BaLiCdIn (space group Pm, #6); ML-r²SCAN; estimated band gap E_g 0.00 eV
interface of Ge0.5Si0.5 with Sn0.0625Si0.9375 grown on Si0.34375Ge0.65625(001); ML-HSE06 + SOC (remark: this method failed a lab check); VBO (first layer relative to the second layer) 0.17 eV
K2TiV4O13 (space group P-1); ML-HSE; formation enthalpy -2.53 eV/atom
interface of β-Ga1.25Al0.75O3 with β-AlGaO3 grown on β-Ga2O3(010); an ML model of a dielectric-dependent hybrid + SOC (remark: this method failed a lab check); VBO (first layer relative to the second layer) 0.03 eV
Fe7CoW8O36 (space group P-43m, #215); ML-r²SCAN; formation enthalpy -1.96 eV/atom
a-SiO2/a-HfO2 heterostructure with a ternary oxide interlayer of 50 cation% Al and 50 cation% Na; ML-r²SCAN (remark: a learned potential made the glass; this method failed a lab check; the HfO2 is largely crystalline); gate threshold voltage shift -0.846 V
TlTiSnCl6 (space group C2/c, #15); ML-r2SCAN+U+rVV10; estimated band gap E_g 1.52 eV
Li3TaMg2As4 (space group I-42m, #121); ML-HSEsol; estimated band gap E_g 1.81 eV
Rh3Nb4O14 (space group P63/mmc, #194); ML-r²SCAN (remark: without LO-TO splitting); highest optical phonon frequency at Γ 808 cm⁻¹
AuIn5S8 (space group P-42m, #111); ML-r2SCAN+rVV10; modulus of rigidity 15.5 GPa
amorphous Sb69Mg31 oxide; ML-r2SCAN+rVV10 (remark: a learned potential made the glass); mass per unit volume 5.34 g/cc
interface of Al0.5625Ga0.4375As0.6875P0.3125 with AlP0.3125As0.6875 grown on GaAs(001); ML-HSE06 + SOC (remark: this method failed a lab check); CBO (second layer relative to the first layer) -0.23 eV
K12Na4SeS7O32 (space group P21, #4); ML-r2SCAN and HSE06; high-frequency dielectric constant ε_∞ 2.20
Ti3Au4N2 (space group P-3m1); ML-r²SCAN (remark: without LO-TO splitting); highest optical phonon frequency at Γ 567 cm⁻¹
CuIrTaO6 (space group R3, #146); ML-r2SCAN0 (remark: without LO-TO splitting); highest optical phonon frequency at Γ 810 cm⁻¹
Y6NiSi2S14 (space group P3, #143), Y self-interstitial (Y(i)); ML-r2SCAN+rVV10 with HSE06 band edges (remark: further charges may be stable); charge-state transition level (+1/0) referenced to the VBM 2.48 eV